Estimates from a network trained on simulations (not calculations).

CsI3 (space group Pnma) was studied in ML-HSE06+D3, where its predicted energy band gap equals 2.75 eV.
CsLi₇H₂₄C₈O₂₄ (space group P2₁) was studied in ML-DFT-HSE06, where its predicted energy band gap equals 6.60 eV.
Within ML-G0W0 with spin-orbit coupling, Ag₂Ge₂O₃ (space group I2₁3) is found to have a predicted energy band gap of 1.29 eV.
Within ML-DFT-HSE06, FrYInSnBrCl₆ (space group P1) is found to have a predicted energy band gap of 3.95 eV.
Within ML-DFT-HSE06, BiHfCl₇ (space group Pmc2₁) is found to have a predicted energy band gap of 4.50 eV.
Sr₃LaTl₆V₃O₁₅ (space group C222₁) was studied in ML-evGW0, where its predicted energy band gap equals 4.30 eV.
Si₂Se₃ (space group P6₃/mmc) was studied in ML-DFT-HSE06, where its predicted energy band gap equals 0.12 eV.
Within ML-DFT-HSE06, C₉H₁₅NO₂ (space group P1) is found to have a predicted energy band gap of 6.03 eV.
TlAcO3 (space group Pnma) was studied in ML-DFT-HSE06, where its predicted energy band gap equals 1.88 eV.
Y3W4N11 (space group P-6m2) was studied in ML-DD-r2SCANH with spin-orbit coupling, where its predicted energy band gap equals 1.38 eV.
Within ML-DFT-HSE06, Rb₂As₂Te₃ (space group Pnma) is found to have a predicted energy band gap of 1.55 eV.
SrAs₂O₆ (space group P3̄1m) was studied in ML-QSGW, where its predicted energy band gap equals 8.25 eV.